Surrogate-model predictions

TmAu(111)/Cs2PtC2(10-10) by ML-estimated r2SCAN+rVV10 (remark: this method failed a lab check: work of separation) -> interface separation energy 0.55 J/m2
Pm-3m TiRe(100) on Fm-3m Pt(111) by ML-estimated r2SCAN+rVV10 -> interface separation energy 5.63 J/m2
Im-3m K(110) on Cmc21 WP2(111) by ML-estimated r2SCAN+rVV10 -> interface separation energy 1.11 J/m2
La(111) on Ta-ended TaN(10−12) (tungsten carbide structure) by ML-estimated r2SCAN+rVV10 (remark: this method has passed no lab check, and failed one on pairs that react) -> work of interfacial separation per unit area 2.69 J/m2